# ML estimates for materials that may not exist (not simulated directly)

Q: What does ML-r2SCAN+U give for triclinic Mn$_{12}$O$_{13}$ (P1)?
A: The density ρ is 5.16 g/cm³.

Q: What does ML-r2SCAN give for orthorhombic Ti$_{2}$LiFrH$_{4}$ (Cmcm)?
A: The density ρ is 4.71 g/cm³.

Task: estimate the ML-r2SCAN+rVV10 result for monoclinic InCuMnP$_{2}$ (P2$_{1}$/c).
Answer: density ρ 5.76 g/cm³

Task: estimate the ML-HSE06 result for rhombohedral Nb$_{4}$HfCeLi$_{4}$O$_{10}$ (R3m).
Answer: density ρ 6.77 g/cm³

Task: estimate the ML-r2SCAN+U result for monoclinic CrCoKF$_{6}$ (P2$_{1}$/c).
Answer: density ρ 3.58 g/cm³

Q: What does ML-r2SCAN give for Ti3CTe3 (P21/m)?
A: The density ρ is 5.97 g/cm³.

Q: What does ML-r2SCAN give for orthorhombic IrCoMg (Cmcm)?
A: The density ρ is 10.4 g/cm³.

Task: estimate the ML-r2SCAN result for cubic Cr$_{3}$Ta (Fm$\bar{3}$m).
Answer: density ρ 10.4 g/cm³